Formula  Functional  Rigid work of separation [J/m²]
antimony(0001)/ML bismuth oxyiodide contact  ML-r2SCAN+rVV10  0.23
HfSiS/ML gallium selenide contact  ML-r2SCAN+rVV10  0.27
osmium(10-10)/ML hafnium diselenide contact  ML-r2SCAN+rVV10  1.38
nickel disilicide (110)/ML gallium telluride contact  ML-r2SCAN+rVV10  0.34
molybdenum(111)/ML WSSe (Se side down) contact  ML-r2SCAN+rVV10  1.18
cobalt disilicide (110)/ML tin monosulfide contact  ML-r2SCAN+rVV10  1.46
gold(111)/ML bismuth oxyiodide contact  ML-r2SCAN+rVV10  0.43
monolayer MoSSe (S side down) on VS2  ML-r2SCAN+rVV10  0.34
copper(111)/ML tin monoxide contact  ML-r2SCAN+rVV10  1.25
Nb2CS2/ML lead iodide contact  ML-r2SCAN+rVV10  0.21
vanadium disulfide/ML tungsten disulfide contact  ML-r2SCAN+rVV10  0.32
osmium(0001)/ML hafnium disulfide contact  ML-r2SCAN+rVV10  1.40